# Neural-network predictions (not simulated directly)

formula  space group  case  functional  result
orthorhombic FeK2Ge2  Cmcm  at T = 300 K  ML-r²SCAN+rVV10  4ph percentage of the scattering rate of heat-carrying modes 12.8
trigonal FrMgZn2B2O6F  P-31c  -  ML-r2SCAN meta-GGA  Frohlich constant for electrons 2.67
MoCrIr2  Pmm2  -  ML-r2SCAN meta-GGA  Debye sound velocity v_D 3.54 km s⁻¹
orthorhombic Ba3Sb2Ge2  Immm  -  ML-r2SCAN meta-GGA  stiffness matrix element C13 23 GPa
rhombohedral Al2MgGeO6  R3  -  ML-r2SCAN meta-GGA  first-moment Debye temperature 889 K
LaTaIr2Zn  I-4m2  -  ML-r2SCAN meta-GGA  volume-normalized absorption cross section of a small nanosphere in water (700–1350 nm) 6.12 μm²/μm³
tetragonal WTa4Ge5  P4/mmm  -  ML-r2SCAN meta-GGA  bandwidth of hyperbolic dispersion 0.000 eV
monoclinic NbCa7Ge2N9  P2_1/m  -  ML-r2SCAN meta-GGA  α_e 39.2 Å³ per formula unit
tetragonal GaIn9Al2Sb12  P4/mcc  -  ML-r2SCAN meta-GGA  cohesive energy per atom 2.73 eV/atom
orthorhombic ordered Na2AgSb0.5P0.5  Amm2  -  ML-r²SCAN + SOC  band gap E_g including spin-orbit coupling (r2SCAN) 0.85 eV
Nb2VGa3  R-3m  -  ML-r2SCAN meta-GGA  imaginary part of the dielectric constant due to interband transitions at 1.5 eV 28.1
orthorhombic CrLu2O4Cl  Pbcm  -  ML-r²SCAN+U shifted to the HSE06 gap  direct-transition absorption onset at α = 1 × 10⁴ cm⁻¹ 4.57 eV